Machine-learning estimates, not calculations

tetragonal SrS₂(100)/tetragonal CuGaS₂(101) junction | ML-r2SCAN+rVV10 | work of separation per unit area 0.84 J/m²
tetragonal Mo₃B₂(100)/orthorhombic Ti₉Se₂(010) junction | ML-r2SCAN+rVV10 | work of separation per unit area 3.77 J/m²
hexagonal Hf₅Al₃N(101̄0)/rhombohedral SrCN₂(011̄2) junction | ML-r2SCAN+rVV10 (remark: this method failed a lab check: work of separation) | work of separation per unit area 0.91 J/m²
Cr(110) on top of C-terminated Ti₃AlC(111) | ML-r2SCAN+rVV10 (remark: this method has passed no lab check, and failed one on pairs that react) | interface separation energy 4.72 J/m²
fcc Cu(100)/cubic CsH(100) junction | ML-r2SCAN+rVV10 (remark: this method failed a lab check: work of separation) | work of separation per unit area 0.83 J/m²
I-4 Ni3P(110) on P4/mmm MnGa(001) | ML-r2SCAN+rVV10 | work of separation per unit area 3.39 J/m²
Pt(111) on top of HfSi(210) | ML-r2SCAN+rVV10 (remark: this method has passed no lab check, and failed one on pairs that react) | interface separation energy 4.78 J/m²
hexagonal Pd₂Ge(112̄1)/fcc Cu(110) junction | ML-r2SCAN+rVV10 | work of separation per unit area 2.8 J/m²
bcc Nb(110)/bcc Li(110) junction | ML-r2SCAN+rVV10 | work of separation per unit area 1.75 J/m²
orthorhombic SrCaSi(100)/orthorhombic AlTaO₄(010) junction | ML-r2SCAN+rVV10 | work of separation per unit area 1.35 J/m²
Pm-3m Fe4N(111) on Pnma Sr2Ge(100) | ML-r2SCAN+rVV10 (remark: this method failed a lab check: work of separation) | work of separation per unit area 1.25 J/m²
hcp Os(101̄1)/hexagonal Zr(101̄1) junction | ML-r2SCAN+rVV10 | work of separation per unit area 5.49 J/m²
hexagonal VB₂(101̄2)/monoclinic TaAs₂(201̄) junction | ML-r2SCAN+rVV10 | work of separation per unit area 3.03 J/m²
tetragonal W₂B(101)/cubic Ca(100) junction | ML-r2SCAN+rVV10 | work of separation per unit area 2.28 J/m²
bcc Cr(110)/cubic ScB₁₂(110) junction | ML-r2SCAN+rVV10 | work of separation per unit area 5.32 J/m²
hexagonal Hf(0001)/zinc-blende ZnTe(111)B junction | ML-r2SCAN+rVV10 (remark: this method failed a lab check: work of separation) | work of separation per unit area 2.08 J/m²